Estimated by a model fitted to DFT

At the surrogate HSE06 level, S_O-S_O in α-aluminum oxide (space group R-3c, #167) shows a pairing energy (positive means attraction) for S_O^{+1} + S_O^{+2} -> (S_O-S_O)^{+3} of 1.13 eV.

According to surrogate HSE06, Ta_Ga-V_Ga in IGZO (space group P2/m, #10) (modeled as an ordered alloy) has a pairing energy (positive means attraction) for Fermi energy at the valence band edge of 0.79 eV.

According to surrogate HSE06, Sn_Ge-F_i in diamond-cubic germanium (space group Fd-3m, #227) (remark: shallow levels aren't counted) has an E(−1/+1) - E_VBM of 0.12 eV.

At the ML-estimated HSE06 level, Sc_O-Y_Sc in C-type scandia shows a pairing energy (positive means attraction) for neutral defects of 0.43 eV.